Estimates for ideal, clean interfaces

{"compound": "TaSi₂(10−11)–Ni(111) interface", "method": "surrogate r²SCAN+rVV10", "remark": "this method has passed no lab check, and failed one on pairs that react", "ideal work of separation [J m⁻²]": 4.19}
{"compound": "cubic LaMg(110) on hexagonal AuSn(10-11)", "method": "surrogate r²SCAN+rVV10", "ideal work of separation [J m⁻²]": 2.34}
{"compound": "Nb(110) on CaSnO3(001) (orthorhombic perovskite structure)", "method": "surrogate r²SCAN+rVV10", "remark": "this method failed a lab check: a work of adhesion's change between two substrates", "ideal work of separation [J m⁻²]": 3.8}
{"compound": "tetragonal YSi₂(103) on orthorhombic ZrGe₂(010)", "method": "surrogate r²SCAN+rVV10", "ideal work of separation [J m⁻²]": 2.44}